Surrogate-model predictions

According to ML-predicted HSE06 hybrid DFT, migration of the Pt interstitial in Sc2O3 (scandium oxide) [Ia-3, #206] (bixbyite, neutral charge state) has a migration barrier of 1.57 eV.